Machine-learning estimates, not calculations

| formula | space group | system | functional | result |
|---|---|---|---|---|
| α-quartz SiO2 | - | interstitial Fe atom as a nearest neighbour of the O interstitial | ML-estimated HSE06 | binding energy (positive if they attract) (Fe_i(+1) + O_i(0) → Fe_i–O_i(+1)) 1.79 eV |
| diamond cubic Si | Fd-3m | vanadium interstitial complexed with the Li interstitial | ML-predicted DFT-HSE06 | binding energy (positive if they attract) (between neutral defects) 0.65 eV |
| 4H-SiC | - | W in place of one C atom next to a H interstitial | ML-HSE06 | association energy for W_C(0) + H_i(-1) → W_C–H_i(-1) 0.9 eV |
| beta-Si3N4 | - | Ag on Si's site next to In on Si's site | ML-HSE06 | charge-conserving binding energy for Ag_Si(-3) + In_Si(-1) → Ag_Si–In_Si(-4) -1.52 eV |
| zinc-blende GaP | F-43m | Be on the Ga site next to a P vacancy | ML-predicted HSE06 | binding energy (positive if they attract) (Be_Ga(-1) + v_P(+3) → Be_Ga–v_P(+2)) 1.44 eV |
| baddeleyite (ZrO2) | - | cadmium on the zirconium site paired with a silicon atom occupying a zirconium site | estimated HSE06 | association energy for Cd_Zr(-2) + Si_Zr(0) → Cd_Zr–Si_Zr(-2) 0.63 eV |
| zinc-blende InP | F-43m | interstitial F paired with Zn on the In sublattice at nearest-neighbour distance | ML-predicted HSE06 | Fermi-level-dependent binding energy at the valence band's top 0.61 eV |
| zircon, ZrSiO4 | - | Al_Si-As_O pair | ML-HSE06 | pair binding energy for a Fermi level at mid-gap -0.14 eV |
| 2H-WSe2 | - | nearest-neighbour pair of the O interstitial and the La_W substitutional defect | ML-predicted HSE06 | binding energy (attraction positive) for La_W(+1) + O_i(0) → La_W–O_i(+1) 0.91 eV |
| tetragonal SrTiO3 | - | complex of I on the O site and Sc on the Ti site | ML-HSE06 | stabilization energy of the pair in I_O(+3) + Sc_Ti(-1) → I_O–Sc_Ti(+2) 0.19 eV |
| quartz-type GeO2 | - | complex of a Li atom occupying a Ge site and a Mg_Ge substitution | estimated HSE06 | binding energy (positive if they attract) (between neutral defects) 2.77 eV |
| HfZrO4 | Pc | Sc_Hf substitution beside indium at a hafnium site, an ordered alloy | estimated HSE06 | neutral binding energy 0.85 eV |
| zinc-blende BAs | - | one Be atom in place of a host B atom and Ga at a site normally held by B on neighbouring sites | surrogate HSE06 | binding energy (positive if they attract) (Be_B(-1) + Ga_B(0) + h⁺ → Be_B–Ga_B(0)) 0.1 eV |
| sapphire (Al2O3) | - | interstitial Na beside the O vacancy | ML-estimated HSE06 | binding energy associated with v_O(0) + Na_i(+1) → v_O–Na_i(+1) 0.99 eV |
| hafnon, HfSiO4 | - | I on the O sublattice next to one Al atom in place of a host Si atom | ML-predicted HSE06 | binding energy when E_F lies at the valence band's top 2.28 eV |
| rhombohedral LaAlO3 | R-3c | In-on-La substitution next to Sr at a site normally held by La | ML-HSE06 | energy released by the reaction In_La(0) + Sr_La(-1) → In_La–Sr_La(-1) 0.03 eV |